ML estimates for real and hypothetical materials.

(SiO₂)₀.₅₀₈(CaO)₀.₄₅₆(Ta₂O₅)₀.₀₃₆ glass
functional: ML-r2SCAN
remark: a learned potential made the glass
formation energy: -3.14 eV/atom

Ca₂O₈Pd₃ (C2/m, no. 12)
functional: ML-r²SCAN+U+rVV10
shear modulus: 46.8 GPa

amorphous Mo38Nb38La24 oxide
functional: ML-r²SCAN+rVV10
remark: a learned potential made the glass
Young's modulus: 55 GPa

Ag(001) on NaCl(001) (rock salt structure)
functional: ML-r²SCAN+rVV10
remark: this method failed a lab check
work of separation: 0.38 J/m²

bilayer Ga2S5
functional: ML-r²SCAN+rVV10
remark: this method failed a lab check
work of separation: 0.294 J/m²

Be₇Ce₇Cs₇Sc₅Se₃₅ (P-43m, no. 215)
functional: ML-r²SCAN+rVV10
formation energy: -1.55 eV/atom

C₂NbW₂ (C2/c, no. 15)
functional: ML-r2SCAN
formation energy: -0.22 eV/atom

Hf3Mg3As4N2 (P63)
functional: ML-PBEsol
estimated band gap: 0.00 eV

Ba₂O₁₂Te₂Ti₃ (P1, no. 1)
functional: ML-r2SCAN
shear modulus: 38.3 GPa

(SiO₂)₀.₇₄₇(MgO)₀.₂(Al₂O₃)₀.₀₂₆(La₂O₃)₀.₀₂₆ glass
functional: ML-r2SCAN
remark: a learned potential made the glass
estimated gap with tail states: 4.37 eV

Ir₆PSc₂ (Fm-3m, no. 225)
functional: ML-r2SCAN
formation energy: -0.81 eV/atom

NbH2 on GaN(10-10)
functional: ML-r2SCAN
interface energy: 1.31 J/m²

MgPSbSi (C2/m, no. 12)
functional: ML-r²SCAN+rVV10
hole mass: 0.42 m_e

O₄Sn₂Th (R-3m, no. 166), (0001) surface
functional: ML-r2SCAN
ionization energy: 5.18 eV

O₂Si (P4₂/mnm, no. 136), interstitial oxygen (Oᵢ) diffusion, path: the easiest
functional: ML-r²SCAN on a learned potential's paths
migration barrier: 0.41 eV

BaCoO₃ (Amm2, no. 38)
functional: ML-HSE06
electronic permittivity: 5.29